Surrogate-model predictions

zinc-blende SiGe (F-43m), nearest-neighbour pair of the O_i defect and Lu occupying one Si site, an ordered alloy by ML-predicted HSE06 (remark: shallow levels aren't counted) => ε(0/-1) above the valence band maximum 0.32 eV